Predictions of a model fitted to DFT for real and hypothetical materials (not first-principles results)

formula	space group	system	theory	result
GaAu₃Y(001) surface	Pnma, No. 62	-	an ML model of the study of adsorption in HSE06 (starting from r2SCAN's structures)	H adsorption energy (HSE06) -0.13 eV
WTi₅(100) surface	Cmmm, No. 65	-	ML-DFT (r2SCAN)	r²SCAN ΔE_ads(H) -1.20 eV
LiSn2As2	R-3m	(01-12) surface	ML-RPBE	H adsorption energy (RPBE) -0.06 eV
LaPtAg4	Cmcm	(112) surface	ML-RPBE	N adsorption energy (RPBE) 0.53 eV
Re4Ge5S4	F-43m	(100) surface	ML-RPBE	H adsorption energy (RPBE) -0.31 eV
Y₈CaSr₇O₂₀(010) surface	Ima2, No. 46	-	an ML model of the study of adsorption in HSE06 (starting from r2SCAN's structures)	HCOO adsorption energy (HSE06) -1.25 eV
Y₆Br₅Cl(131) surface	C2/m, No. 12	-	ML-RPBE	N adsorption energy (RPBE) -1.85 eV
AuPd₂Mg₂Sc₅(201) surface	P4/mbm, No. 127	-	ML-RPBE	OH adsorption energy using the revised PBE functional of Hammer, Hansen and Nørskov -2.32 eV
Zr₄P₅(001) surface	I4/m, No. 87	-	ML-RPBE	H₂O adsorption energy using the revised PBE functional of Hammer, Hansen and Nørskov -0.37 eV
InZn₃Cu₂Ni₂(110) surface	I-42d, No. 122	-	ML-RPBE	H adsorption energy (RPBE) -0.21 eV
Sb₂Al₄InSn(010) surface	P1, No. 1	-	ML-RPBE	O adsorption energy (RPBE) -1.00 eV
ScCa₃As₃(001) surface	P2₁/c, No. 14	-	ML-RPBE	N adsorption energy (RPBE) 0.91 eV
Zn₃Ag₁₃(111) surface	Amm2, No. 38	-	ML-DFT (r2SCAN)	*OOH adsorption energy ΔE from r2SCAN 3.55 eV
La4Mn3AlSi4B12	C222	(010) surface	ML-RPBE	CO adsorption energy using the revised PBE functional of Hammer, Hansen and Nørskov -1.30 eV
AlGeTe(0001) surface	R-3m, No. 166	-	an ML model of the study of adsorption in HSE06 (starting from r2SCAN+rVV10's structures)	CO adsorption energy (HSE06) 0.05 eV
Sc₂YAsTe₃(001) surface	P2₁/m, No. 11	-	an ML model of the study of adsorption in HSE06+D4 (starting from r2SCAN's structures)	H₂O adsorption energy (HSE06+D4) -0.89 eV
Ca₂Ba₃O₆(001) surface	I4/mmm, No. 139	-	ML-RPBE	O adsorption energy (RPBE) 2.16 eV
GaIn₃₄U₃₃Hf₃O₂(211) surface	P-43m, No. 215	-	ML-RPBE	OH adsorption energy using the revised PBE functional of Hammer, Hansen and Nørskov -1.73 eV
Y4NiAu3Pb4	P-43m	(331) surface	ML-RPBE	S adsorption energy (RPBE) -2.18 eV
CdMgAs(101) surface	Pnma, No. 62	-	an ML model of the study of adsorption in HSE06+D4 (starting from r2SCAN+rVV10's structures)	hydrogen adsorption energy E_ads at the HSE06-D4 level -0.20 eV
Mg₂LaPN₄(101) surface	I-42m, No. 121	-	an ML model of the study of adsorption in HSE06 (starting from r2SCAN's structures)	CO adsorption energy (HSE06) -1.49 eV
TiMn3In2Te2Rh6	P63/mmc	(0001) surface	ML-BEEF-vdW, on RPBE's structures	H adsorption energy (BEEF-vdW) -0.30 eV
Ta₂BN(010) surface	Cmcm, No. 63	-	an ML model of the study of adsorption in HSE06 (starting from r2SCAN's structures)	CO adsorption energy (HSE06) -1.28 eV
Be₄CN(110) surface	C2/m, No. 12	-	ML-DFT (r2SCAN)	*NH₃ adsorption energy ΔE from r2SCAN -1.12 eV